Estimates, from a fitted model

# ML-estimated energy gap [eV]; ML-estimated thermal conductivity [W m⁻¹ K⁻¹]
S0.9O0.1, 2.67 1.65
CdLi2SiSe4, 2.82 1.66
Al2S4Ni, 1.55 4.49
KPS4Hg (I-4, #82), 2.99 0.76
cadmium nickel oxide CdNi3O4, 2.25 8.5
Cr2.04S0.75O2.25, 2.18 6.5
AsBr3O, 2.80 0.89
Gd4SiSe4O4, 1.99 1.54